Surrogate-model predictions

compound, functional, remark, work of separation [J/m²]
Pm-3n V3Sn(100) on F-43m BAs(100), ML-r²SCAN+rVV10, this method failed a lab check: work of separation, 3.08
P-3m1 PtS2(0001) on I4/mcm BaTe2(100), ML-r²SCAN+rVV10, -, 0.38
B2 HoMg(100) on top of tetragonal ZnP2(001), ML-r²SCAN+rVV10, this method failed a lab check: work of separation, 2.19
Pm-3m TiTc(110) on Pa-3 PdAs2(100), ML-r²SCAN+rVV10, -, 3.38